Crystal & Space group & System & Functional & Remark & Result \\
\hline
HfO$_2$ with a GaMn metal gate, with 4.5 interfacial O atoms per nm² & - & - & ML-DFT-r2SCAN & a learned potential made the glass; this method failed a lab check & effective metal work function 4.53 eV \\
amorphous Si19Ga13Te68 & - & - & an ML model of a learned potential & - & mass density 4.67 g/cc \\
Pb$_3$Ge$_2$Si$_4$O$_{16}$ & No. 14 & - & ML-DFT-HSE06 & - & estimated bandgap energy 4.42 eV \\
In$_{0.75}$Ga$_{0.25}$As$_{0.8125}$Sb$_{0.1875}$/InGaAs (In fraction 0.25) interface, coherently strained to (001)-oriented InP & - & - & ML-HSE06 + SOC & this method failed a lab check & electron barrier from the first layer into the second layer 0.13 eV \\
NbScY$_2$O$_7$ & No. 74 & - & ML-DFT-HSE06 & - & ε$_∞$ 4.29 \\
Ti3Ir on BeTe(001) & - & - & ML-r2SCAN with HSE06 band edges & this method failed a lab check & n-type SBH 1.82 eV \\
Tl-doped Ta at 700 K & - & - & ML-DFT-r2SCAN & - & GB segregation free energy -0.52 eV \\
MnMoTeO6 & P21212 & Mo and Te on each other's sites, charge: 0 & ML-DFT-r2SCAN & - & swap energy ΔE$_{swap}$ for two nearby atoms 2.34 eV \\
CdNaRbCl$_4$ & No. 11 & - & ML-DFT-HSE06 & - & estimated bandgap energy 5.13 eV \\
CuAlSi2As4 & Pmn21 & (102) surface, from the bulk band edges & ML-DFT-HSE06 & - & E$_{vac}$ − E$_{VBM}$ 5.15 eV \\
Na2SrGa2O2N2 & P42/m & - & ML-DFT-r2SCAN & - & E$_{form}$ -1.32 eV atom⁻¹ \\
Sn (100)/CdZnTe$_2$ (001) [zincblende (100)] stack & - & - & ML-r2SCAN+rVV10 & this method failed a lab check & work of separation 0.49 J m⁻² \\
AlGa$_2$Te$_3$Rh$_3$O$_{18}$ & No. 163 & - & ML-DFT-r2SCAN & - & effective mass (holes) 5.7 m_e \\
Sn$_6$Ta$_6$Hf & No. 191 & - & ML-DFT-r2SCAN & - & Drude plasma frequency 2.72 eV \\
GaPd$_2$La & No. 62 & - & ML-DFT-r2SCAN & - & estimated bandgap energy 0.00 eV \\
Ga$_2$AsP (100) [zincblende (110)]/bcc W (100) stack, fit 4 & - & - & ML-r2SCAN+rVV10 & this method failed a lab check & work of separation 3.51 J m⁻² \\